Ag3Sn/Ga2AsP (001) interface; ML-r²SCAN with HSE06 band edges (remark: this method failed a lab check); electron barrier 1.27 eV
Ti2V18GeMo15 in I4/mmm; ML-r²SCAN; formation energy -0.13 eV per atom
VP4 on InGaP2(001); ML-r²SCAN; interface energy 1.00 J/m²
V4GaC3 in P63/mmc, interchange of one V atom and one Ga atom, charge: 0; ML-r²SCAN; energy to exchange two nearby atoms 3.22 eV